| compound | symmetry | method | result |
|---|---|---|---|
| Ca2ZrSb2 | C2/c | ML-r2SCAN+rVV10, quasi-harmonic to first order | mean linear thermal expansion at 300 K by r2SCAN 12.0 10⁻⁶/K |
| InCdAsS | P3m1 | ML-r2SCAN+rVV10, quasi-harmonic to first order | mean linear thermal expansion at 300 K by r2SCAN 4.6 10⁻⁶/K |
| Au8V3Ti6Ta6C4 | R3m | ML-r2SCAN, quasi-harmonic to first order | mean linear thermal expansion at 300 K by r2SCAN 7.9 10⁻⁶/K |
| InSc2Na3O6 | C2/m | ML-r2SCAN+rVV10, quasi-harmonic to first order | mean linear thermal expansion at 300 K by r2SCAN 12.6 10⁻⁶/K |
| ScAg5Zn6 | Immm | ML-r2SCAN, quasi-harmonic to first order | mean linear thermal expansion at 300 K by r2SCAN 20.5 10⁻⁶/K |
| PtZn3O5 | Pca21 | ML-r2SCAN, quasi-harmonic to first order | mean linear thermal expansion at 300 K by r2SCAN 5.8 10⁻⁶/K |
| Pd8BiSe2 | C2/c | ML-r2SCAN, quasi-harmonic to first order | mean linear thermal expansion at 300 K by r2SCAN 15.2 10⁻⁶/K |
| CrCaAs2 | Immm | ML-r2SCAN, quasi-harmonic to first order | mean linear thermal expansion at 300 K by r2SCAN 15.2 10⁻⁶/K |
| ZnTa4N3 | P63/mmc | ML-r2SCAN, quasi-harmonic to first order | mean linear thermal expansion at 300 K by r2SCAN 6.6 10⁻⁶/K |
| MnPd5As | I-4 | ML-r2SCAN, quasi-harmonic to first order | mean linear thermal expansion at 300 K by r2SCAN 13.1 10⁻⁶/K |
| WPb3MoCr2Na3 | P4mm | ML-r2SCAN, quasi-harmonic to first order | mean linear thermal expansion at 300 K by r2SCAN 20.5 10⁻⁶/K |
| C12H17N3O2 | P-4 | ML-r2SCAN, quasi-harmonic to first order | mean linear thermal expansion at 300 K by r2SCAN 24.8 10⁻⁶/K |
| Ba4Ce2BiNbO12 | P31m | ML-r2SCAN, quasi-harmonic to first order | mean linear thermal expansion at 300 K by r2SCAN 9.7 10⁻⁶/K |
| HgCu2SiS4 | I-42m | ML-DFT-r2SCAN | mean linear thermal expansion at 300 K 10.1 ppm/K |
| BeGeN2 | Pna21 | ML-r2SCAN, quasi-harmonic to first order | mean linear thermal expansion at 300 K by r2SCAN 4.1 10⁻⁶/K |
| Sn6Zn3La2 | Pm | ML-r2SCAN, quasi-harmonic to first order | mean linear thermal expansion at 300 K by r2SCAN 15.4 10⁻⁶/K |